# Approximate values from a learned model for known or invented materials

When Ba13Sc3Ti5O13 in P-3m1, trigonal is calculated with ML-DFT-r2SCAN, the room-temperature resistivity is 94 μΩ cm.

We ran ML-DFT-r2SCAN on Li2CuGa2 in R-3m, rhombohedral and found that its room-temperature resistivity is 9 μΩ cm.

When ScNiGeSb in P4/nmm, tetragonal is calculated with ML-DFT-r2SCAN, the room-temperature resistivity is 33 μΩ cm.

When DyCu4Ga8 in I4/mmm, tetragonal is calculated with ML-DFT-r2SCAN, the room-temperature resistivity is 20 μΩ cm.

We ran ML-DFT-PBEsol on PdCu2Al4 in P4/mmm, tetragonal and found that its room-temperature resistivity is 5 μΩ cm.

We ran ML-DFT-r2SCAN on BaMgC in P4/nmm, tetragonal and found that its room-temperature resistivity is 54 μΩ cm.

When MnPdPt in Pnma, orthorhombic is calculated with ML-DFT-PBEsol, the room-temperature resistivity is 22 μΩ cm.

When Cu3ZnFe4O12 in Im-3, cubic is calculated with ML-DFT-PBEsol, the room-temperature resistivity is 108 μΩ cm.

We ran ML-DFT-r2SCAN on TiC in Fm-3m and found that its room-temperature resistivity is 12 μΩ cm.

We ran ML-DFT-r2SCAN on Mg8In8Sb16Ir in Ibam, orthorhombic and found that its room-temperature resistivity is 123 μΩ cm.

We ran ML-DFT-r2SCAN on CaAl2Si2 in I4/mmm and found that its room-temperature resistivity is 37 μΩ cm.

When Ti4NbRu5 in P-6m2, hexagonal is calculated with ML-DFT-r2SCAN, the room-temperature resistivity is 15 μΩ cm.

When Mg6In2C in Fm-3m, cubic is calculated with ML-DFT-r2SCAN, the room-temperature resistivity is 16 μΩ cm.

We ran ML-DFT-r2SCAN on LaCrSe in P213 and found that its room-temperature resistivity is 140 μΩ cm.

We ran ML-DFT-PBEsol on Th3As in P4_2/n, tetragonal and found that its room-temperature resistivity is 116 μΩ cm.

When SrB in Cmcm, orthorhombic is calculated with ML-PBEsol + spin-orbit coupling, the room-temperature resistivity is 18 μΩ cm.